Values estimated by a neural network for possibly hypothetical materials (not simulated directly)

ML-r²SCAN+rVV10 run on amorphous gallium-germanium-arsenic (6 at.% Ga, 39 at.% Ge and 55 at.% As) (remark: a learned potential made the glass) finished: gravimetric density = 5.09 g/cm3
ML-r²SCAN+rVV10 run on amorphous Co58Si42 oxide (remark: a learned potential made the glass) finished: gravimetric density = 3.64 g/cm3
ML-DFT (r2SCAN) run on amorphous iron-boron-phosphorus (68 at.% Fe, 20 at.% B and 12 at.% P) (remark: a learned potential made the glass) finished: gravimetric density = 6.96 g/cm3
ML-r²SCAN+rVV10 run on amorphous Sn-Mg-In-Hf-O (cation ratio Sn:Mg:In:Hf = 56:27:12:5) (remark: a learned potential made the glass) finished: gravimetric density = 6.15 g/cm3
ML-r²SCAN+rVV10 run on amorphous Sn-W-Si-Ga-O (cation ratio Sn:W:Si:Ga = 39:30:23:8) (remark: a learned potential made the glass) finished: gravimetric density = 5.19 g/cm3
ML-r²SCAN+rVV10 run on amorphous Te23.4Sc12.8Zr1.5O48.6N13.7 (remark: a learned potential made the glass) finished: gravimetric density = 5.05 g/cm3
ML-r²SCAN+rVV10 run on amorphous Al68W32 oxide (remark: a learned potential made the glass) finished: gravimetric density = 4.60 g/cm3
ML-r²SCAN+rVV10 run on amorphous Zr-La-Mg-Y-O (cation ratio Zr:La:Mg:Y = 63:24:7:6) (remark: a learned potential made the glass) finished: gravimetric density = 5.57 g/cm3
ML-DFT (r2SCAN) run on amorphous Fe38P32Si19Ti11 (remark: a learned potential made the glass) finished: gravimetric density = 5.50 g/cm3
ML-DFT (r2SCAN) run on amorphous tantalum-titanium-phosphorus (53 at.% Ta, 13 at.% Ti and 34 at.% P) (remark: a learned potential made the glass) finished: gravimetric density = 11.66 g/cm3
ML-r²SCAN+rVV10 run on amorphous Sn-Ga-In-Zn-O (cation ratio Sn:Ga:In:Zn = 44:24:16:16) (remark: a learned potential made the glass) finished: gravimetric density = 6.28 g/cm3
ML-DFT (r2SCAN) run on amorphous cobalt-titanium-phosphorus (55 at.% Co, 19 at.% Ti and 26 at.% P) (remark: a learned potential made the glass) finished: gravimetric density = 6.99 g/cm3
ML-DFT (r2SCAN) run on amorphous Ti4B (remark: a learned potential made the glass) finished: gravimetric density = 4.53 g/cm3
ML-r²SCAN+rVV10 run on amorphous (Zr0.72Ti0.28)O2 (remark: a learned potential made the glass) finished: gravimetric density = 5.12 g/cm3
ML-r²SCAN+rVV10 run on amorphous Y-Ti-La-O (cation ratio Y:Ti:La = 65:29:6) (remark: a learned potential made the glass) finished: gravimetric density = 4.95 g/cm3
ML-r²SCAN+rVV10 run on amorphous Al/Ge-doped HfO2 (9 cation % Al and 8 cation % Ge) (remark: a learned potential made the glass) finished: gravimetric density = 8.68 g/cm3
ML-r²SCAN+rVV10 run on amorphous Sn-Ga-Si-Hf-O (cation ratio Sn:Ga:Si:Hf = 51:21:19:9) (remark: a learned potential made the glass) finished: gravimetric density = 5.78 g/cm3
ML-r²SCAN+rVV10 run on amorphous arsenic-tellurium-selenium (32 at.% As, 21 at.% Te and 47 at.% Se) (remark: a learned potential made the glass) finished: gravimetric density = 4.76 g/cm3
ML-r²SCAN+rVV10 run on amorphous silver-germanium-selenium-sulfur (39 at.% Ag, 6 at.% Ge, 44 at.% Se and 11 at.% S) (remark: a learned potential made the glass) finished: gravimetric density = 6.25 g/cm3
ML-r²SCAN+rVV10 run on amorphous germanium-antimony-tellurium (12 at.% Ge, 39 at.% Sb and 49 at.% Te) (remark: a learned potential made the glass) finished: gravimetric density = 5.82 g/cm3
ML-r²SCAN+rVV10 run on amorphous B-Al-Ti-P-O (cation ratio B:Al:Ti:P = 52:23:20:5) (remark: a learned potential made the glass) finished: gravimetric density = 2.55 g/cm3
ML-r²SCAN+rVV10 run on amorphous arsenic-antimony-phosphorus (15 at.% As, 81 at.% Sb and 4 at.% P) (remark: a learned potential made the glass) finished: gravimetric density = 5.89 g/cm3
ML-r²SCAN+rVV10 run on amorphous Si22.9P10.6Al1.8O44.7N20.1 (remark: a learned potential made the glass) finished: gravimetric density = 2.60 g/cm3
ML-r²SCAN+rVV10 run on amorphous Si-Zn-Te-Ge-O (cation ratio Si:Zn:Te:Ge = 46:33:16:5) (remark: a learned potential made the glass) finished: gravimetric density = 3.79 g/cm3
ML-r²SCAN+rVV10 run on amorphous Hf61Ni27Sr12 oxide (remark: a learned potential made the glass) finished: gravimetric density = 8.17 g/cm3
ML-r²SCAN+rVV10 run on amorphous As90Al10 oxide (remark: a learned potential made the glass) finished: gravimetric density = 3.93 g/cm3
ML-r²SCAN+rVV10 run on amorphous As29Zn3Se68 (remark: a learned potential made the glass) finished: gravimetric density = 4.40 g/cm3
ML-r²SCAN+rVV10 run on amorphous Si58Cu29B13 oxynitride with 64% N (remark: a learned potential made the glass) finished: gravimetric density = 3.32 g/cm3
ML-r²SCAN+rVV10 run on amorphous zinc-antimony-selenium (11 at.% Zn, 7 at.% Sb and 82 at.% Se) (remark: a learned potential made the glass) finished: gravimetric density = 4.55 g/cm3
ML-r²SCAN+rVV10 run on amorphous germanium-tellurium-selenium-sulfur (22 at.% Ge, 4 at.% Te, 58 at.% Se and 16 at.% S) (remark: a learned potential made the glass) finished: gravimetric density = 3.90 g/cm3
ML-r²SCAN+rVV10 run on amorphous Zr51W35Ba14 oxide (remark: a learned potential made the glass) finished: gravimetric density = 5.73 g/cm3
ML-r²SCAN+rVV10 run on amorphous Li/B-doped MgO (7 cation % Li and 5 cation % B) (remark: a learned potential made the glass) finished: gravimetric density = 2.85 g/cm3